Estimates from a network trained on simulations for real and hypothetical materials (not first-principles results).

[ML-r2SCAN] Co2Pd3O9 (P212121): modulus of rigidity (G) = 88 GPa
[ML-r2SCAN] Ta7Mo3Rh (Immm): bulk modulus K = 236 GPa